Approximate values from a learned model:

With ML-r²SCAN+rVV10 with HSE06 band edges, we obtain for the Ga2O3(100) (β-gallia type)/V(110) interface an n-type barrier height of 0.1 eV.

Calculations on orthorhombic K2FeF5 (space group Pnma, orthorhombic) with ML-r²SCAN+U and HSE06 yield an ε_s of 7.

With ML-r2SCAN, we obtain for FeCoB8 (space group Fdd2) a ΔE_f of 0.0 eV atom⁻¹.

Calculations on the interchange of one C atom and one P atom in tetragonal V6Mo4P5C5 (space group P-42m, tetragonal) (charge: 0) with ML-r2SCAN yield a swap energy ΔE_swap for two nearby atoms of 2.3 eV.

Calculations on CaCr2O4 (space group Fd-3m) with ML-PBEsol+U yield an ε_inf of 4.7.

Calculations on La2Pd2O5(100) on top of GaGeTe(0001) with ML-r²SCAN+rVV10 (remark: this method failed a lab check) yield an interfacial work of separation of 0.4 J/m2.

With ML-r2SCAN, we obtain for tetragonal MoSiSb (space group P4/nmm, tetragonal) a bulk modulus of 125 GPa.

Calculations on orthorhombic germanous oxide (space group Imm2, orthorhombic) with ML-r²SCAN and r²SCAN+rVV10 yield an ε_s of 9.

Calculations on rhombohedral MgTaV4In4Pd4 (space group R-3m, rhombohedral) with ML-r2SCAN yield a predicted band gap E_g of 0.0 eV.

With ML-r²SCAN+U, we obtain for tetragonal Ra2FeWO6 (space group I4/mmm, tetragonal) a predicted band gap E_g of 1.8 eV.

With ML-r²SCAN+rVV10, we obtain for Lu2O2Se (space group P63/mmc) a CBM effective mass of 0.5 mₑ.

With ML-r2SCAN, we obtain for hexagonal Mg6In2CoNiRh6 (space group P-62m, hexagonal) a plasma energy of 3.6 eV.

With ML-HSE06, we obtain for melt-quenched amorphous As37Ge13Se50 (remark: a learned potential made the glass) a predicted E_gap (excl. tail states) of 2.1 eV.

Calculations on the β-NaFeO2-type LiGaO2(100)/Pt(111) interface with ML-r²SCAN+rVV10 with HSE06 band edges yield an n-type barrier height of 2.3 eV.

Calculations on the interface of InxGa1−xAs (x = 0.9375) with InxGa1−xAs (x = 0.3125), strained to InP (001) with ML-HSE06+SOC (remark: this method failed a lab check) yield a conduction band offset of In0.3125Ga0.6875As with respect to In0.9375Ga0.0625As of 0.2 eV.

With ML-r2SCAN, we obtain for orthorhombic CaBiAlO4 (space group Cmcm, orthorhombic) (remark: without LO-TO splitting) a top zone-centre optical mode of 798 cm-1.

With ML-r2SCAN, we obtain for CdGa2Se2 (space group R-3m) (temperature: 300) a Tr(κ_L)/3 of the isotopically pure material at 300 K (BTE, r2SCAN functional) of 2.8 W/m·K.

With ML-r²SCAN+rVV10, we obtain for RbTmO2(10-14) on top of KDyS2(10-14) (remark: this method failed a lab check) an interfacial work of separation of 0.8 J/m2.

With ML-DD-r²SCANH with spin-orbit coupling, we obtain for trigonal MgB10N10 (space group P3m1, trigonal) a predicted band gap E_g of 3.0 eV.

With ML-r2SCAN, we obtain for melt-quenched amorphous La0.88Si0.09Al0.03O1.545 (remark: a learned potential made the glass) a static dielectric constant of 25.

With ML-r²SCAN+rVV10, we obtain for a (001)-oriented surface of tetragonal U5SiSb2 (space group I4/mcm, tetragonal) a surface formation energy of 1.4 J/m2.

With ML-r2SCAN, we obtain for tetragonal Zn9Fe2Ru18B8 (space group P4/mbm, tetragonal) a plasma energy of 2.9 eV.

Calculations on the (02-21) surface of Zr2RuZn3 (space group R-3m) with ML-r2SCAN yield an electron work function of 4.0 eV.

With ML-r²SCAN with HSE06 band edges, we obtain for the NiGa–Si(111) interface (remark: this method failed a lab check) an n-type barrier height of 0.6 eV.